Estimates, from a fitted model

For each compound: ML-estimated elastic constant C11 [GPa]; ML-estimated volume per atom [Å³]; ML-estimated formation enthalpy per atom [eV/atom]
BeO0.7S0.3, 290, 9.12, -2.51
MnSr3, 25, 44.7, 0.08
Cd0.02Mg0.98O, 300, 9.38, -3.08
ordered In0.5Al0.5Au, 130, 18.66, -0.33
GdH6KSr, 70, 14.34, -0.55
LuCo, 160, 17.85, -0.27
FeSTa, 300, 14.00, -0.65
Cd2Si, 110, 21.9, 0.02